Machine-learning estimates, not calculations

Compound & Method & Remark & Work of separation [J/m²] \\
\hline
Fm-3m Al(111)/C2/c ZnSiO3(100) stack & surrogate r2SCAN+rVV10 & this method failed a lab check: work of separation & 1.5 \\
P-62m Pd2Ge(10-10)/Fm-3m SnTe(110) stack & surrogate r2SCAN+rVV10 & this method failed a lab check: work of separation & 1.5 \\
P-62m Pd2Ge(10-10)/Fm-3m Cu(100) stack & surrogate r2SCAN+rVV10 & - & 2.9 \\
Fm-3m ThSe(100)/R32 Ni3Se2(10-11) stack & surrogate r2SCAN+rVV10 & - & 2 \\
Pm-3n Mo3Ge(110)/P6_3/mmc Zn(0001) stack & surrogate r2SCAN+rVV10 & - & 3.9 \\
Pbca PdS2(001) on I-4 Cu2ZnSnS4(001) & surrogate r2SCAN+rVV10 & - & 0.5 \\
P6_3/mmc Hf(0001)/P6_3/mmc Ti3Al(0001) stack & surrogate r2SCAN+rVV10 & - & 4 \\
R-3m SrSn2As2(0001) on P-6m2 WC(10-11) & surrogate r2SCAN+rVV10 & - & 1.9 \\